Estimates, from a fitted model

# ML-estimated direct gap [eV]
AlS: 3.59
triclinic NiBiW2O8 (P-1): 2.95
NaGaSe2: 2.75
Ti0.27Sr0.73N: 2.56
CoAs2.8N0.2: 0.29
GeS0.2Se0.8: 1.26
Ba5Sb4Se11: 1.64
Si0.0883Ni0.0077C0.882Sn0.022: 3.10